Li₆InN₃ [Pnma, #62] | ML-r2SCAN | electron band mass 0.31 m₀
K₅PuO₆ [C2/m, #12] | ML-r2SCAN | electron band mass 28 m₀
Tl₂SbF₅ [Cmcm, #63] | ML-r²SCAN+rVV10 | electron band mass 0.75 m₀
La2Ta3Nb3O18 [P-6] | ML-r²SCAN+U | electron band mass 3.6 m₀
Rb2ZnSi2O6 [C2221] | ML-r²SCAN, over all directions | electron band mass 0.45 m₀
Mg(OH)Cl [P63mc] | ML-r²SCAN+rVV10 | electron band mass 0.40 m₀
PAsO₄ [Pnna, #52] | ML-HSE06 with spin-orbit coupling where it matters, over all directions | electron band mass 1.24 m₀
CuGa2VN4 [Pc] | ML-r2SCAN | electron band mass 1.41 m₀